Estimates, from a fitted model

For each compound: ML-estimated average volume per atom [Å³ per atom]; ML-estimated formation enthalpy [eV per atom]; ML-estimated room-temperature thermal conductivity [W/(m K)]; ML-estimated melting temperature T_m [K]
Sr2GdCrO6: 14.06, -2.99, 2.1, 2064
CeNi3B2: 11.70, -0.48, 25, 1676
Rb2PbBr6: 34.8, -1.31, 0.45, 733
Cs3Bi1.54Sb0.46Br9: 38.4, -1.34, 0.23, 962
CaCrSnP3O12: 12.52, -2.56, 2.9, 1457
Li2PAgO4: 11.08, -2.20, 1.7, 1141
Cd0.8Sr0.2In2O4: 13.00, -1.86, 4.6, 1898
ScS2: 19.68, -1.80, 4.2, 1571
Ca2Si2CdO7 (space group P-421m): 13.12, -3.04, 2.3, 1664
Ba3Ga2Si2: 30.5, -0.51, 2.4, 1202
Zn0.97Hg0.03S: 19.94, -1.02, 7.9, 1822
Cu4F2O7Si2: 10.78, -1.99, 4.0, 1394
Mo2O8YZn: 13.55, -2.43, 2.7, 1446
CaMn4Te4F2O12 (space group C2/c): 14.54, -1.88, 1.4, 1216
CsH4Ru4SO6F3: 12.58, -1.27, 2.0, 913
Os3C12Cl2O12: 17.95, -0.68, 4.6, 717